Estimates, from a fitted model

# ML-estimated Young's modulus [GPa]; ML-estimated Debye temperature [K]; ML-estimated thermal conductivity [W/(cm K)]; ML-estimated volume per atom [Å³]; ML-estimated hardness [GPa]
Fe<sub>2</sub>N<sub>0.8827</sub>Ni<sub>0.0273</sub> 200 465 0.058 9.9 7.8
Al2PrGe2 90 307 0.282 22 3.97
Pr<sub>0.9</sub>La<sub>0.1</sub> 38 147 0.082 35 0.52
CFe<sub>2</sub>Si<sub>2</sub>Tb<sub>2</sub> 190 400 0.0347 15.8 8.7
Hf0.1Ti0.9N0.94 450 763 0.442 9.9 20.2
Ti<sub>0.44</sub>Nb<sub>0.144</sub>Ta<sub>0.336</sub>V<sub>0.08</sub>C 506 707 0.196 10.7 35.3
Ag2S0.94Te0.06 28 147 0.00265 19.3 0.335
In<sub>0.17</sub>Ti<sub>0.83</sub> 130 362 0.054 17.9 4.01
Sr<sub>8</sub>Ga<sub>23.1</sub>Sn<sub>4</sub>Ge<sub>18.9</sub> 76 273 0.086 23 3.78
AlGaN 190 523 0.343 12.9 8.2
Tb<sub>3</sub>GaC 140 317 0.0252 23 5.3
Ti<sub>0.91</sub>W<sub>0.09</sub>C 480 852 0.310 10.4 31.1
Fe<sub>0.98</sub>Ni<sub>0.02</sub> 200 459 0.73 11.8 2.41
F 9 157 0.0233 15.2 0.52
Na<sub>10</sub>Ga<sub>6</sub>Ge<sub>3</sub> 40 267 0.0127 24 2.17
Ti<sub>0.9</sub>Ta<sub>0.1</sub>B<sub>1.97</sub> 572 1074 0.87 8.7 26.0